Machine-learning estimates, not calculations

ML-estimated hybrid DFT (HSE06) run on C (Fd-3m), interstitial Cl next to interstitial Fe finished: complex binding energy (Cl_i (q = +1) + Fe_i (q = +1) → (Cl_i–Fe_i) (q = +2), > 0 is attractive) = 0.21 eV
ML-hybrid DFT (HSE06) run on AlN, In-Cl pair (In_Al–Cl_i) finished: complex binding energy (In_Al (q = 0) + Cl_i (q = -1) → (In_Al–Cl_i) (q = -1), > 0 is attractive) = 0.31 eV
ML-predicted hybrid DFT (HSE06) run on cubic Sc2O3 (Ia-3), Zn-vacancy pair (Zn_Sc–V_Sc) (remark: shallow levels aren't counted) finished: (+1/0) thermodynamic transition level below the conduction band edge = 4.76 eV
ML-hybrid DFT (HSE06) run on h-BN (P63/mmc), Se-Se pair (Se_N–Se_N) finished: complex binding energy (Se_N (q = +1) + Se_N (q = +1) → (Se_N–Se_N) (q = +2), > 0 is attractive) = -1.02 eV
ML-hybrid DFT (HSE06) run on alpha-Al2O3, Be-Fe pair (Be_Al–Fe_Al) (remark: shallow levels aren't counted) finished: (0/-1) thermodynamic transition level above the valence band edge = 1.71 eV
ML-estimated hybrid DFT (HSE06) run on ZrHfO4 (Pc), Se-vacancy pair (Se_O–V_O), an ordered alloy finished: complex binding energy (neutral defects, > 0 is attractive) = 0.59 eV
ML-estimated hybrid DFT (HSE06) run on 3C-SiC (F-43m), Cl on C's site next to a vacancy of C finished: complex binding energy (Fermi level at the conduction band minimum, > 0 is attractive) = 1.94 eV
ML-hybrid DFT (HSE06) run on wurtzite ZnO (P63mc), Be on Zn's site next to Li on Zn's site finished: complex binding energy (Fermi level at the conduction band minimum, > 0 is attractive) = 0.03 eV